* largely disordered Sc₃V deposited on amorphous ZrO₂, interfacial oxygen 2 nm⁻²: ML-DFT (r2SCAN) (remark: a learned potential made the glass) unrelaxed work of separation 5.02 J/m2